Approximate values from a learned model for possibly hypothetical materials.

Cs2Li4Mg6Sb3As3 (space group I-42d) by ML-r2SCAN+rVV10 -> estimated band gap 1.50 eV
CaScZn<sub>4</sub>Co<sub>12</sub>As<sub>4</sub> (space group R3m) by ML-GGA-PBEsol -> estimated band gap 0.00 eV